Rough figures, taken from calculations and perturbed at random

crystal; system; functional; remark; result
3C-SiC; substitutional Ga on the Si sublattice diffusing with a Si vacancy in charge state -2, unpaired electrons: 3; approximate HSE06; "The lowest form has the vacancy as far from the guest as the definition allows, so they may repel, and be kept together only by the definition; If the spin changes on the way, to 1 unpaired electrons, the barrier in r2SCAN could be as low as 3.69 eV; If the spin changes on the way, to 1 unpaired electrons, the barrier in HSE06 could be as low as 3.60 eV"; migration barrier (in all three dimensions) 4.1 eV
monoclinic HfO2; 1NN complex of Mg substituting for Hf with Ca at a site normally held by Hf; approximate HSE06; "the host may rearrange around Ca_Hf–Mg_Hf(-2); Ca_Hf–Mg_Hf(-4) may not be converged"; transition level above valence band (-2/-4) 2.38 eV